# Approximate values from a learned model for known or invented materials

crystal & symmetry & functional & direct absorption at 589 nm [per μm] \\
\hline
Ho3NbRhClO8 & P-1 & ML-r²SCAN shifted to the HSE06 gap & 0.0 \\